Estimated by a model fitted to DFT

With ML-predicted r2SCAN+rVV10, we obtain for HfTe2(0001) (P-3m1) covered by Au(100) (Fm-3m) an ideal work of separation of 0.79 J/m^2.
Calculations on Ca2Si(011) (Pnma) covered by MgAl2Se4(0001) (R-3m) with ML-predicted r2SCAN+rVV10 yield an ideal work of separation of 0.44 J/m^2.
Calculations on Cu3Sn(100) (Pmmn) covered by PrCd(110) (Pm-3m) with ML-predicted r2SCAN+rVV10 yield an ideal work of separation of 2.14 J/m^2.
Calculations on Pm-3m Ca3SnO(110) on Pm-3m CsAu(110) with ML-predicted r2SCAN+rVV10 yield an ideal work of separation of 0.74 J/m^2.
With ML-predicted r2SCAN+rVV10, we obtain for Fm-3m ScB12(111) on R-3m Bi(0001) an ideal work of separation of 1.15 J/m^2.
Calculations on P21/m MoTe2(001) on Fm-3m LiBr(110) with ML-predicted r2SCAN+rVV10 (remark: this method failed a lab check: work of separation) yield an ideal work of separation of 0.19 J/m^2.
Calculations on TiIr3(110) (Pm-3m) covered by TaN(100) (Fm-3m) with ML-predicted r2SCAN+rVV10 yield an ideal work of separation of 4.2 J/m^2.
With ML-predicted r2SCAN+rVV10, we obtain for Cu3NbS4(110) (P-43m) covered by ThCl4(100) (I41/amd) an ideal work of separation of 0.46 J/m^2.
Calculations on Sc2Si2O7(010) (C2/m) covered by Rb2HgO2(001) (I4/mmm) with ML-predicted r2SCAN+rVV10 yield an ideal work of separation of 1.01 J/m^2.
With ML-predicted r2SCAN+rVV10, we obtain for Sm(0001) (P63/mmc) covered by HfSi(110) (Pnma) an ideal work of separation of 2.59 J/m^2.
With ML-predicted r2SCAN+rVV10, we obtain for Gd2O3(110) (Ia-3) covered by PrH2(110) (Fm-3m) (remark: this method failed a lab check: work of separation) an ideal work of separation of 1.86 J/m^2.
Calculations on NbN(100) (Fm-3m) covered by YMg(100) (Pm-3m) with ML-predicted r2SCAN+rVV10 yield an ideal work of separation of 2.28 J/m^2.
Calculations on the Ca(001)–ζ-Fe2N-structured Mo2C(101) interface with ML-predicted r2SCAN+rVV10 (remark: this method has passed no lab check, and failed one on pairs that react) yield an ideal work of separation of 2.28 J/m^2.
With ML-predicted r2SCAN+rVV10, we obtain for the Os(0001)–wurtzite-structured BeO(10−10) interface (remark: this method failed a lab check: a work of adhesion's change between two substrates) an ideal work of separation of 1 J/m^2.
Calculations on LaSb5O12(10-14) (R-3m) covered by Ti3AlC(110) (Pm-3m) with ML-predicted r2SCAN+rVV10 (remark: this method failed a lab check: work of separation) yield an ideal work of separation of 4.95 J/m^2.
Calculations on CaSe(100) (Fm-3m) covered by Pb(110) (Fm-3m) with ML-predicted r2SCAN+rVV10 (remark: this method failed a lab check: work of separation) yield an ideal work of separation of 0.4 J/m^2.